Estimates, from a fitted model

Columns: ML-estimated fundamental band gap [eV]; ML-estimated static dielectric constant; ML-estimated formation energy [eV/atom]; ML-estimated bulk modulus K [GPa]
Ge0.26Ba0.74S: 2.8 14.5 -1.88 42
KHoZnSe3: 2.5 11.5 -1.59 31
BaZrS0.5Se2.5: 1.3 57 -1.93 60
Ir2Si3Se3: 1.1 16.5 -0.64 140
Ca3Zr2S7: 2.0 30.9 -2.09 65
Sm3H2Cl11: 5.9 8.2 -2.17 33
Nd2Ti3Ag2O10: 3.0 52 -2.92 140
LiAlS2: 4.8 6.7 -1.50 50